Estimated by a model fitted to DFT

[ML-predicted HSE06 hybrid DFT] hafnium oxide (space group Pca21, No. 29), defect pair of selenium incorporated on the oxygen sublattice and aluminum incorporated on the hafnium sublattice: complex binding energy (positive if bound) for Al(Hf)⁻ + Se(O)²⁺ -> (Al(Hf)-Se(O))⁺ = 1.93 eV
[ML-HSE06 hybrid DFT] 4H-silicon carbide (space group P63mc, No. 186), defect pair of fluorine incorporated on the carbon sublattice and boron incorporated on the silicon sublattice: complex binding energy (positive if bound) for neutral pair from neutral constituents = 4.21 eV